{"compound": "monolayer HfSe2 on Cr(110)", "method": "ML-r2SCAN+rVV10 with HSE06 band edges", "remark": "this method failed a lab check", "φBn [eV]": 0.3}
{"compound": "monolayer BiOI supported on 1T-TaSe2", "method": "ML-r2SCAN+rVV10 with HSE06 band edges", "remark": "this method failed a lab check", "φBn [eV]": 0.2}
{"compound": "monolayer MoSi2N4 supported on Sn(101)", "method": "ML-r2SCAN+rVV10 with HSE06 band edges", "remark": "this method failed a lab check", "φBn [eV]": 0.4}
{"compound": "monolayer PbI2 supported on Pd(111)", "method": "ML-r2SCAN+rVV10 with HSE06 band edges", "remark": "this method failed a lab check", "φBn [eV]": 0.7}